Machine-learning estimates, not calculations

Formula	Symmetry	System	Theory	Remark	Result
silicon	-	nearest-neighbor pair of substitutional palladium on the silicon sublattice and potassium in place of one silicon atom	estimated HSE06	shallow levels aren't counted	transition level below conduction band (0/-1) 0.44 eV
rhombohedral perovskite LaAlO3	-	Ge at a site normally held by La adjacent to C at an interstitial site	surrogate HSE06	shallow levels aren't counted	+5/+3 thermodynamic level below the CBM 3.45 eV
monoclinic ZrO2	P21/c	complex of carbon at an oxygen site and a Li_i interstitial	ML-predicted HSE06	shallow levels aren't counted	distance of the +1/-1 level below the conduction band 2.48 eV
alpha-quartz SiO2	-	Be-on-Si substitution directly beside one C atom in place of a host Si atom	surrogate HSE06	shallow levels aren't counted	depth of the 0/-1 level below the CBM 5.47 eV
monoclinic Ga2O3	-	Al_Ga-Cu_Ga pair	estimated HSE06	shallow levels aren't counted	-1/-2 level below the conduction band minimum 1.32 eV
θ-Al2O3	-	Na atom occupying an Al site paired with an O vacancy	estimated HSE06	shallow levels aren't counted	depth of the +2/+1 level below the CBM 6.31 eV
wurtzite GaN	-	nearest-neighbour pair of one Ta atom in place of a host Ga atom and one H atom in an interstitial position	ML-estimated HSE06	shallow levels aren't counted	+3/+1 transition level relative to the CBM (downward) 1.57 eV
diamond (C)	-	In on C's site next to interstitial Cr	surrogate HSE06	shallow levels aren't counted	CBM-referenced depth of ε(0/-1) 0.52 eV